Output of a DFT surrogate for possibly hypothetical materials.

We ran ML-r²SCAN and r²SCAN+rVV10 on Mg$_2$BaP$_2$ [P$\bar{3}$m1] and found that its ε$_{inf}$ is 7.29.